Estimated by a model fitted to DFT

tetragonal TiH2(112) grown on half-Heusler TmNiSb(110) / estimated r2SCAN+rVV10 (remark: this method failed a lab check: work of separation) / work of separation: 2.23 J/m²